Predictions of a model fitted to DFT for materials that may not exist

ML-r2SCAN+rVV10 run on La3GaP4 (Cmc21) finished: estimated bandgap energy = 0.1 eV
ML-r2SCAN meta-GGA run on Na2CaAu2 (P42/mnm) finished: estimated bandgap energy = 0.0 eV
ML-r2SCAN meta-GGA run on Y2MnCo5B2 (P4/mbm) finished: G = 85 GPa
an ML model of a dielectric-dependent hybrid + spin-orbit coupling run on interface of SrZrO3 with Pb0.5Sr0.5HfO3 on a (001) PrScO3 substrate (remark: this method failed a lab check) finished: Ev(SrZrO3) - Ev(Sr0.5Pb0.5HfO3) = -1.3 eV
ML-HSE06 hybrid DFT run on MgCdGe2Se2S4 (P-1), selenium on the cadmium site (remark: further charges may be stable) finished: donor level (+/0) above Ev = 0.7 eV
ML-r2SCAN meta-GGA run on Zr4RhMgAl2 (R-3m) finished: plasma energy = 2.6 eV
ML-r2SCAN+rVV10 run on Mg2BeTe3 (Cmc21) finished: formation enthalpy = -0.8 eV atom⁻¹
ML-r2SCAN+rVV10 run on Y8H11ClCoW3O5P (C2/m) finished: effective mass of electrons = 1.8 m_0
ML-r2SCAN+rVV10 run on hexagonal Ru (0001) covered by cubic Nb3Sn (100) (remark: this method failed a lab check) finished: interface separation energy = 4.6 J/m²
ML-r2SCAN with HSE06 band edges run on KNa2BO3 (Pmmn), Si on B's site (remark: further charges may be stable) finished: donor level (+/0) above Ev = 2.3 eV
ML-r2SCAN meta-GGA run on KHf5N6 (R-3m) finished: G = 123 GPa
ML-r2SCAN meta-GGA run on amorphous 90SiO2·10HfO2 (remark: a learned potential made the glass) finished: zero-frequency dielectric constant = 4.5
ML-r2SCAN+rVV10 run on Rb4WS5 (P21/m) finished: effective mass of electrons = 2.3 m_0
ML-r2SCAN meta-GGA run on amorphous 31.6Y2O3·49.6HfO2·18.8Ta2O5 (remark: a learned potential made the glass) finished: zero-frequency dielectric constant = 20
ML-r2SCAN+U run on PtTi(SeO4)3 (P4/mbm), 300 K finished: kL (no isotope scattering) = 1.6 W/(m·K)
ML-r2SCAN meta-GGA run on K5In2GaSe7 (P-1) finished: εs = 9